Surrogate-model predictions

[ML-predicted HSE06] monoclinic HfO2, Ta_Hf substitutional defect and the I_O substitutional defect on neighbouring sites: fixed-charge binding energy (q = +1) = 0.48 eV
[estimated r2SCAN] hcp Co, Cr substituting Co and migrating via a Co vacancy: hopping barrier for long-range diffusion = 0.78 eV
[estimated HSE06] α-Al2O3, As on Al's site next to interstitial Ni (remark: shallow levels aren't counted): distance of the -3/-4 level below the conduction band = 0.16 eV
[surrogate HSE06] 2H-WSe2, nearest-neighbour pair of interstitial Se and Zn substituting for W (remark: shallow levels aren't counted): -2/-3 thermodynamic level (from VBM) = 1.17 eV
[ML-predicted HSE06] wurtzite AlN (space group P63mc, hexagonal), interstitial vanadium neighboring interstitial oxygen (remark: shallow levels aren't counted): transition level above valence band (+2/+1) = 1.63 eV
[ML-estimated HSE06] cubic Sc2O3 (space group Ia-3), nearest-neighbor pair of La at a Sc site and a Be_Sc substitution (remark: shallow levels aren't counted): +1/0 ionization level above the VBM = 1.11 eV
[surrogate HSE06] wurtzite GaN, first-neighbour pair formed by an extra Ga atom between lattice sites and one F atom in place of a host N atom: binding energy of the +5 complex = -2.47 eV
[ML-predicted HSE06] zinc-blende ZnSe, substitutional Be on the Zn site directly beside the V_Se defect: binding energy associated with Be_Zn(0) + v_Se(0) → Be_Zn–v_Se(0) = 0.1 eV
[estimated HSE06] bulk 2H-MoS2, Hf on Mo's site next to Sc on Mo's site: energy gain upon Hf_Mo(0) + Sc_Mo(-1) → Hf_Mo–Sc_Mo(-1) = 0.22 eV
[ML-estimated HSE06] cubic Y2O3, Si substituting for Y with a single Cu interstitial as its nearest neighbour (remark: shallow levels aren't counted): ε(+2/0) − E_V = 4.15 eV
[ML-HSE06] zinc-blende ZnS (space group F-43m), Ba-on-Zn substitution and a single Nb atom replacing Zn side by side: complex binding energy with E_F at mid-gap = 0.15 eV
[ML-HSE06] HfSiO4 (space group I41/amd), vacancy on the Hf sublattice next to a single Ge atom replacing Si: binding energy (positive if they attract) (Ge_Si(0) + v_Hf(+1) → Ge_Si–v_Hf(+1)) = 0.47 eV
[estimated HSE06] crystalline InGaZnO4, with Ga and Zn ordered in rows, nearest-neighbour configuration of the Co_i defect and Ca occupying one Ga site: association energy for Ca_Ga(-1) + Co_i(+1) → Ca_Ga–Co_i(0) = 0.57 eV
[estimated HSE06] B4 ZnO, one Sc atom in place of a host Zn atom directly beside N at a site normally held by O (remark: shallow levels aren't counted): location of ε(+1/0) above the valence band edge = 0.7 eV
[ML-predicted HSE06] bulk hexagonal BN, Si_N-Cl_i complex: stabilization energy of the pair in Si_N(+1) + Cl_i(+1) → Si_N–Cl_i(+2) = 0.61 eV
[surrogate HSE06] 4H-SiC, Hf_C-H_i complex (remark: shallow levels aren't counted): transition level above valence band (+2/+1) = 0.76 eV